Estimated by a model fitted to DFT

1. CaTi2O4(010) (Cmcm) on top of Sm(0001) (P63/mmc): ML-predicted r²SCAN+rVV10 work per unit area to separate the interface into two free surfaces 2.53 J m⁻²
2. P63/mmc Tb(10-11) on Cmcm Hf3AlN(021): ML-predicted r²SCAN+rVV10 work per unit area to separate the interface into two free surfaces 3.13 J m⁻²
3. NbAs(101) (I41md) on top of CuAl(11-2) (C2/m): ML-predicted r²SCAN+rVV10 work per unit area to separate the interface into two free surfaces 2.65 J m⁻²
4. CdSe(10-10) (P63mc) on top of Bi2Se3(0001) (R-3m): ML-predicted r²SCAN+rVV10 work per unit area to separate the interface into two free surfaces 0.31 J m⁻²
5. Ta(110) coating on aluminium diboride-type YB2(10−11): ML-predicted r²SCAN+rVV10 (remark: this method has passed no lab check, and failed one on pairs that react) reversible work per unit area to separate the interface into two free surfaces 3.41 J m⁻²
6. ScGe(111) (Cmcm) on top of LaRh2(100) (Fd-3m): ML-predicted r²SCAN+rVV10 work per unit area to separate the interface into two free surfaces 2.92 J m⁻²
7. CuS(0001) (P63/mmc) on top of Na2O(111) (Fm-3m): ML-predicted r²SCAN+rVV10 (remark: this method failed a lab check: work of separation) work per unit area to separate the interface into two free surfaces 0.95 J m⁻²
8. Ni(110) (Fm-3m) on top of Au(110) (Fm-3m): ML-predicted r²SCAN+rVV10 work per unit area to separate the interface into two free surfaces 3.16 J m⁻²
9. Ni3P(100) (I-4) on top of MgH2(100) (P42/mnm): ML-predicted r²SCAN+rVV10 (remark: this method failed a lab check: work of separation) work per unit area to separate the interface into two free surfaces 2.05 J m⁻²
10. Fm-3m Co(100) on P-3c1 Mg4Nb2O9(0001): ML-predicted r²SCAN+rVV10 (remark: this method failed a lab check: work of separation) work per unit area to separate the interface into two free surfaces 0.55 J m⁻²
11. Nb(110) (Im-3m) on top of Co2Si(101) (Pnma): ML-predicted r²SCAN+rVV10 work per unit area to separate the interface into two free surfaces 5.21 J m⁻²
12. PrHg(111) (Pm-3m) on top of K2Se(111) (Fm-3m): ML-predicted r²SCAN+rVV10 (remark: this method failed a lab check: work of separation) work per unit area to separate the interface into two free surfaces 0.84 J m⁻²
13. CuMnAs(100) (P4/nmm) on top of ScAuSn(100) (F-43m): ML-predicted r²SCAN+rVV10 (remark: this method failed a lab check: work of separation) work per unit area to separate the interface into two free surfaces 1.71 J m⁻²
14. MoTe2(0001) (P63/mmc) on top of Ba2ZnN2(101) (I4/mmm): ML-predicted r²SCAN+rVV10 work per unit area to separate the interface into two free surfaces 0.41 J m⁻²
15. PrMg(100) (Pm-3m) on top of Sm2O2S(0001) (P-3m1): ML-predicted r²SCAN+rVV10 (remark: this method failed a lab check: work of separation) work per unit area to separate the interface into two free surfaces 1.92 J m⁻²
16. CoGe(001) (C2/m) on top of KZnF3(100) (Pm-3m): ML-predicted r²SCAN+rVV10 (remark: this method failed a lab check: work of separation) work per unit area to separate the interface into two free surfaces 1.23 J m⁻²
17. HfGeO4(001) (I41/a) on top of CdO(100) (Fm-3m): ML-predicted r²SCAN+rVV10 work per unit area to separate the interface into two free surfaces 0.86 J m⁻²
18. MgSe2(110) (Pa-3) on top of Mg2Si(110) (Fm-3m): ML-predicted r²SCAN+rVV10 work per unit area to separate the interface into two free surfaces 1.5 J m⁻²
19. Au(111) (Fm-3m) on top of RbTbS2(10-14) (R-3m): ML-predicted r²SCAN+rVV10 (remark: this method failed a lab check: work of separation) work per unit area to separate the interface into two free surfaces 0.76 J m⁻²
20. TaNi2(112) (I4/mmm) on top of MgV2O6(001) (C2/m): ML-predicted r²SCAN+rVV10 (remark: this method failed a lab check: work of separation) work per unit area to separate the interface into two free surfaces 2.63 J m⁻²
21. In(101) coating on M′-fergusonite-type YTaO4(−111): ML-predicted r²SCAN+rVV10 (remark: this method failed a lab check: a work of adhesion's change between two substrates) reversible work per unit area to separate the interface into two free surfaces 0.46 J m⁻²
22. ZrSi2(021) (Cmcm) on top of Nb3B4(001) (Immm): ML-predicted r²SCAN+rVV10 work per unit area to separate the interface into two free surfaces 3.94 J m⁻²
23. Fd-3m HfMo2(100) on P63mc ZnO(10-10): ML-predicted r²SCAN+rVV10 (remark: this method failed a lab check: work of separation) work per unit area to separate the interface into two free surfaces 2.94 J m⁻²
24. Ir3Si(101) (I4/mcm) on top of Ti3O(10-10) (P-31c): ML-predicted r²SCAN+rVV10 work per unit area to separate the interface into two free surfaces 4.88 J m⁻²
25. Pm-3m YMg(100) on Pm-3m SrTiO3(100): ML-predicted r²SCAN+rVV10 (remark: this method failed a lab check: work of separation) work per unit area to separate the interface into two free surfaces 3.76 J m⁻²
26. Y5Si3(10-10) (P63/mcm) on top of LaYO3(001) (Pnma): ML-predicted r²SCAN+rVV10 (remark: this method failed a lab check: work of separation) work per unit area to separate the interface into two free surfaces 2.03 J m⁻²
27. Zr5Al3C(10-10) (P63/mcm) on top of NbIr3(100) (Pm-3m): ML-predicted r²SCAN+rVV10 work per unit area to separate the interface into two free surfaces 5.66 J m⁻²
28. P63/mmc AgAlO2(10-10) on F-43m SiGe(110): ML-predicted r²SCAN+rVV10 work per unit area to separate the interface into two free surfaces 1.08 J m⁻²
29. CdF2(111) (Fm-3m) on top of BaMg2P2(0001) (P-3m1): ML-predicted r²SCAN+rVV10 work per unit area to separate the interface into two free surfaces 1.04 J m⁻²
30. ZnS(100) (F-43m) on top of CaGeN2(100) (I-42d): ML-predicted r²SCAN+rVV10 work per unit area to separate the interface into two free surfaces 1.86 J m⁻²
31. BAsO4(100) (I-4) on top of BaO(100) (Fm-3m): ML-predicted r²SCAN+rVV10 work per unit area to separate the interface into two free surfaces 0.53 J m⁻²
32. Pm-3m ScPt(110) on P42/mnm SnO2(100): ML-predicted r²SCAN+rVV10 (remark: this method failed a lab check: work of separation) work per unit area to separate the interface into two free surfaces 3.36 J m⁻²